In0.5Al0.1875Ga0.3125As/InAs on GaSb(110); ML-HSE06 + spin-orbit coupling (remark: this method failed a lab check); valence band offset of In0.5Al0.1875Ga0.3125As with respect to InAs: 0.04 eV
orthorhombic Ru5Si3(110) deposited on cubic GaAs(110); ML-r²SCAN+rVV10 with HSE06 band edges (remark: this method failed a lab check); Schottky barrier to the conduction band: 0.62 eV